Surrogate-model predictions

Task: estimate the ML-r²SCAN+rVV10 result for Pnma bismuth sulfide (100)/Pm-3m Na3OCl(110).
Answer: ideal work of separation 0.73 J/m²

Task: estimate the ML-r²SCAN+rVV10 result for P63/mmc magnesium(0001)/Fm-3m PtSn2(111).
Answer: ideal work of separation 1.26 J/m²

Q: What does ML-r²SCAN+rVV10 give for P63/mmc Sr(10-11) on I4/mmm In(001)?
A: The ideal work of separation is 1.41 J/m².

Task: estimate the ML-r²SCAN+rVV10 result for the lead(111)/V-terminated cubic perovskite-type SrVO3(001) interface (remark: this method has passed no lab check, and failed one on pairs that react).
Answer: ideal work of separation 0.66 J/m²

Q: What does ML-r²SCAN+rVV10 give for P63/mmc nickel antimonide (10-11)/R-3 Ba2BiSbO6(01-12) (remark: this method failed a lab check: work of separation)?
A: The ideal work of separation is 1.09 J/m².

Task: estimate the ML-r²SCAN+rVV10 result for the rhodium(111)/C40-type tantalum disilicide (11−21) interface (remark: this method has passed no lab check, and failed one on pairs that react).
Answer: ideal work of separation 5.28 J/m²

Task: estimate the ML-r²SCAN+rVV10 result for the cerium(001)/Si-terminated X1 oxyorthosilicate-type lanthanum oxyorthosilicate (010) interface (remark: this method failed a lab check: a work of adhesion's change between two substrates).
Answer: ideal work of separation 1.15 J/m²

Task: estimate the ML-r²SCAN+rVV10 result for Fd-3m PrMg2(110)/Pbcn FeAl3Si2(110).
Answer: ideal work of separation 2.55 J/m²